formula & functional & remark & mass per unit volume [g cm⁻³] \\
\hline
non-crystalline S$_{47}$As$_{25}$Si$_{22}$Ta$_{6}$ & ML-r2SCAN+rVV10 & a learned potential made the glass & 3.0 \\
non-crystalline ZrO$_{2}$-Bi$_{2}$O$_{3}$-Ta$_{2}$O$_{5}$ (22.1 mol% Bi$_{2}$O$_{3}$ and 7.8 mol% Ta$_{2}$O$_{5}$, balance ZrO$_{2}$) & ML-r2SCAN+rVV10 & a learned potential made the glass & 7.0 \\